Learned estimates of DFT results for real and hypothetical materials (not simulated directly):

According to ML-r²SCAN, PtO6N4 [Cmcm] has a cohesive energy (E_coh) of 3.84 eV atom⁻¹.
At the ML-r²SCAN level, In8Ag4Tl [#139] shows a N(EF) of 0.339 per eV per atom.